# Values estimated by a neural network for real and hypothetical materials

When ZrBi2MnO6 (space group P2_1/c, no. 14) is calculated with ML-HSE, the predicted band gap is 3.32 eV. When NiMg2Te3O9 (space group P-1, no. 2) is calculated with ML-G0W0 with spin-orbit coupling, the predicted band gap is 4.44 eV. When NaBi2Te3 (space group C2/m) is calculated with ML-HSE, the predicted band gap is 0.00 eV. When Rb2Mo(O2)4 (space group P21/c) is calculated with ML-G0W0 with spin-orbit coupling, the predicted band gap is 5.01 eV. When GaScS3 (space group P3c1, no. 158) is calculated with ML-HSE, the predicted band gap is 2.37 eV. When BaHfTe4 (space group C2/m) is calculated with ML-HSE, the predicted band gap is 0.05 eV. We ran ML-HSE on Hg2CoMnAs2F12 (space group P1, no. 1) and found that its predicted band gap is 2.40 eV. We ran ML-HSE on RhNd3Se6 (space group Cmc2_1, no. 36) (remark: 4f levels left out) and found that its predicted band gap is 1.17 eV. We ran ML-HSE on Na2In2Sn2HgS6 (space group C2/m) and found that its predicted band gap is 0.99 eV. When Mg6Si3Sn3Sb4As8 (space group P2) is calculated with ML-DD-RSH-CAM with spin-orbit coupling, the predicted band gap is 1.26 eV. We ran ML-HSE on Ni8MgCaO10 (space group I4/m, no. 87) and found that its predicted band gap is 4.41 eV. When Sc6GeTe5 (space group P-62m, no. 189) is calculated with ML-HSE, the predicted band gap is 0.00 eV.